According to ML-r2SCAN, AgIn4Ga5 in #51 has an electron-phonon resistivity at 300 K of 21.6 μΩ·cm.
At the ML-PBEsol level, WCo2Fe4 in #71 shows an electron-phonon resistivity at 300 K of 20.1 μΩ·cm.
At the ML-r2SCAN level, Nb3Ni2Sn2Te10 in #12 shows an electron-phonon resistivity at 300 K of 165 μΩ·cm.
According to ML-r2SCAN, La3Ir4Sn4 in #217 has an electron-phonon resistivity at 300 K of 161 μΩ·cm.
According to ML-r2SCAN, CuAuGa in #107 has an electron-phonon resistivity at 300 K of 8.8 μΩ·cm.
According to ML-PBEsol + SOC, Ta3Ti2WNO2 in #7 has an electron-phonon resistivity at 300 K of 34.8 μΩ·cm.
At the ML-r2SCAN level, Sr3Ag4In7 in C2/m shows an electron-phonon resistivity at 300 K of 35.7 μΩ·cm.
At the ML-r2SCAN level, Sr3Au8Bi in #160 shows an electron-phonon resistivity at 300 K of 75 μΩ·cm.